Estimates, from a fitted model

compound | ML-estimated elastic constant C44 [GPa]
Sn2Ti3O10 = 100
In2NdClO4 = 35
Ir4SmHg = 80
Al0.9Pd0.1 = 46
WInTi9O16 = 80
Na0.6Ni0.9Pd0.1S2 = 21
Li3HfAg9O8 = 25
Pb2Au0.96Cu0.04 = 16
Al8Rh4Lu = 77
In0.016Al0.784Co6.32W0.88 = 160
Si2Os3O10 = 100
Fe0.03Mn2.97Al2Si3O12 = 100
RuLiO2 = 54
Hf5Au2 = 71
ZrI4 = 6.6
BCl2.25Br0.75 = 2.0